Surrogate-model predictions

According to ML-predicted r2SCAN+rVV10, orthorhombic KAuO2(010) covered by tetragonal Ba2ZnN2(001) has a work of separation of 0.51 J m-2. At the ML-predicted r2SCAN+rVV10 level, hexagonal MoSe2(0001) covered by rhombohedral NaErS2(10-14) shows a work of separation of 0.32 J m-2. At the ML-predicted r2SCAN+rVV10 level, Pnma HfSi(001) on Fm-3m Rh(100) shows a work of separation of 4.85 J m-2. At the ML-predicted r2SCAN+rVV10 level, cubic antiperovskite Na3OCl(100) covered by cubic CdSe(100) shows a work of separation of 1.09 J m-2. At the ML-predicted r2SCAN+rVV10 level, trigonal Ti6O(0001) covered by inverse perovskite Ti3InN(111) shows a work of separation of 4.85 J m-2. According to ML-predicted r2SCAN+rVV10, cubic Ge(100) covered by tetragonal Pb2ZrTiO6(100) [perovskite (110)] has a work of separation of 1.17 J m-2. According to ML-predicted r2SCAN+rVV10, H-phase Ti2AlN(0001) covered by cubic ZrRh3(110) has a work of separation of 5.44 J m-2. According to ML-predicted r2SCAN+rVV10, I4/mcm Ta2Si(211) on P63/mmc Ti2GaC(0001) has a work of separation of 4.52 J m-2. According to ML-predicted r2SCAN+rVV10, cubic Lu2Ti2O7(100) covered by tetragonal AgTcO4(112) has a work of separation of 0.8 J m-2. According to ML-predicted r2SCAN+rVV10, tetragonal Ta2B(101) covered by tetragonal NbP(001) has a work of separation of 4.67 J m-2. According to ML-predicted r2SCAN+rVV10, Pm-3m TiTc(111) on P63/mcm Y5Si3(0001) has a work of separation of 3.62 J m-2. According to ML-predicted r2SCAN+rVV10, P213 CoSi(100) on Immm Na2PtO2(001) (remark: this method failed a lab check: work of separation) has a work of separation of 0.79 J m-2. According to ML-predicted r2SCAN+rVV10, WC-type ZrTe(10-10) covered by CaF2-type NiSi2(110) has a work of separation of 0.51 J m-2. According to ML-predicted r2SCAN+rVV10, orthorhombic Ca2Si(001) covered by C49 ZrSi2(010) (remark: this method failed a lab check: work of separation) has a work of separation of 1.7 J m-2. According to ML-predicted r2SCAN+rVV10, a Re(0001) coating on B-ended TiB2(0001) (remark: this method has passed no lab check, and failed one on pairs that react) has a work of separation of 5.52 J m-2. According to ML-predicted r2SCAN+rVV10, cubic LaMg2(111) covered by cubic ScPt(111) has a work of separation of 2.63 J m-2. According to ML-predicted r2SCAN+rVV10, orthorhombic Ag3Sn(021) covered by hexagonal Zr(10-11) has a work of separation of 2.85 J m-2. At the ML-predicted r2SCAN+rVV10 level, tetragonal Ba2CaWO6(110) covered by rhombohedral KYS2(10-14) shows a work of separation of 1.27 J m-2. According to ML-predicted r2SCAN+rVV10, rhombohedral Ca2Pt3O8(0001) covered by rhombohedral double perovskite Ba2BiSbO6(10-11) has a work of separation of 1.5 J m-2. At the ML-predicted r2SCAN+rVV10 level, Cmcm La3TaO7(001) on Pm-3m Na3OCl(110) shows a work of separation of 1.02 J m-2. At the ML-predicted r2SCAN+rVV10 level, TaN(10-11) [P-62m] covered by hexagonal Ti2AlC(0001) shows a work of separation of 4.31 J m-2. At the ML-predicted r2SCAN+rVV10 level, face-centered cubic Pd(100) covered by tetragonal TaO2(100) shows a work of separation of 2 J m-2. According to ML-predicted r2SCAN+rVV10, cubic SrS(100) covered by hexagonal NdGa2(10-12) (remark: this method failed a lab check: work of separation) has a work of separation of 0.99 J m-2. According to ML-predicted r2SCAN+rVV10, R-3m Ti8C5(01-12) on F-43m ScNiSb(100) (remark: this method failed a lab check: work of separation) has a work of separation of 2.4 J m-2.